Learned estimates of DFT results (not simulated directly):

an ML model of a dielectric-dependent hybrid + spin-orbit coupling run on junction between YScO3 and AgTaO3 (substrate: KTaO3(001)) (remark: this method failed a lab check) finished: band offset CBM(AgTaO3) − CBM(YScO3) = -2.69 eV